ML-r2SCAN+U predicts that the (001) face of Cu5 Fe2 Gd3 K3 O13 (P42_12) (from the bulk band edges) has an ionisation energy of 2.26 eV.
ML-r2SCAN+U gives In2CdMnO6 (C2/c) a bulk modulus K of 153 GPa.
ML-r2SCAN+rVV10 gives the (11-20) surface of In7B3AsP9 (P63mc) an ionisation energy of 5.29 eV.
ML-r2SCAN+rVV10 gives the (0001) face of Au3 Cs1 K2 Si2 (R-3m) an ionisation energy of 2.07 eV.
ML-r2SCAN+rVV10 with HSE06 band edges gives H in an interstitial position in S1 Te1 Zn2 (I-42d) (under the most favorable growth conditions for the defect) (remark: further charges may be stable) a ΔH_f (E_F = E_VBM + E_g/2) of 2.10 eV.
ML-DFT (r2SCAN) gives amorphous lanthanum tantalum oxide (La0.69Ta0.31O1.81) (remark: a learned potential made the glass) a static relative permittivity of 23.3.
ML-r2SCAN+rVV10 gives Be1 Sb4 Sn2 Zn1 (I-42m) a formation energy per atom of -0.05 eV per atom.
ML-DFT (r2SCAN) gives H4 K1 N1 O4 S1 (Pna2_1) an electron effective mass of 0.53 m_e.